formula & symmetry & system & theory & VBM depth below vacuum [eV] \\
\hline
AlZrPaO6 & P42nm & (110) surface, from the bulk band edges & ML-HSE & 8.06 \\
sodium hexafluoroiridate(IV) & P$\bar{3}$m1 & (01$\bar{1}$1) surface plane, from the bulk band edges & ML-HSE & 8.28 \\
SrCrGeO$_{6}$ & P4$_{2}$nm & (110) surface plane, from the bulk band edges & ML-r2SCAN+U & 6.51 \\
Bi$_{7}$TlSe$_{9}$S$_{2}$ & C2/m & (311) surface plane, from the bulk band edges & ML-r2SCAN+rVV10 & 5.19 \\
ZnSrS$_{2}$ & Pnma & (001) surface plane, from the bulk band edges & ML-HSE & 6.57 \\
Eu$_{4}$OCl$_{6}$ & P6$_{3}$mc & (11$\bar{2}$0) surface plane, from the bulk band edges & ML-HSE & 4.40 \\
GeSiTe$_{3}$ & C2/c & (110) surface plane, from the bulk band edges & ML-HSE & 5.32 \\
NiNaK$_{2}$F$_{6}$ & I4/mmm & (101) surface plane, from the bulk band edges & ML-r2SCAN+U & 5.55 \\
K2LiTiFeO4 & R-3 & (3-1-21) surface, from the bulk band edges & ML-r2SCAN+U & 2.38 \\
Ga6Ag2TeP4Se3 & C2/c & (010) surface, from the bulk band edges & ML-HSE & 5.30 \\
AgKS & P4/nmm & (001) surface plane, from the bulk band edges & ML-HSE & 2.77 \\
Ca3InSe4Cl & I4/mcm & (332) surface, from the bulk band edges & ML-HSE & 5.91 \\